Compound, Symmetry, System, Theory, Result
Cd1 Cs1 O4 P1, P2₁, absolute temperature 300 K, ML-r2SCAN meta-GGA, lattice thermal conductivity without isotope scattering 0.68 W m-1 K-1
Co1 F3, P4/mbm, absolute temperature 300 K, ML-r2SCAN+U, lattice thermal conductivity without isotope scattering 6.2 W m-1 K-1
Cs1 S8 Sc4, C2/m, absolute temperature 300 K, ML-r2SCAN meta-GGA, lattice thermal conductivity without isotope scattering 2.37 W m-1 K-1
Al7 Fe1 N16 O8 P8, P-1, absolute temperature 300 K, ML-r2SCAN meta-GGA, lattice thermal conductivity without isotope scattering 24.1 W m-1 K-1
Mg3 Nb2 O9 Ru1, P-3c1, absolute temperature 300 K, ML-r2SCAN meta-GGA, lattice thermal conductivity without isotope scattering 5.9 W m-1 K-1
As7 Bi1 Te8, F-43m, -, ML-r2SCAN meta-GGA, "Tr(κL)/3 of the isotopically pure material at 300 K (BTE, r2SCAN functional) 0.90 W m-1 K-1"
Sr(N3)2, P21/m, temperature: 300, ML-r2SCAN meta-GGA, "Tr(κL)/3 of the isotopically pure material at 300 K (BTE, r2SCAN functional) 1.44 W m-1 K-1"
Ge4SeS3, P-1, temperature: 300, ML-r2SCAN meta-GGA, "Tr(κL)/3 of the isotopically pure material at 300 K (BTE, r2SCAN functional) 4.0 W m-1 K-1"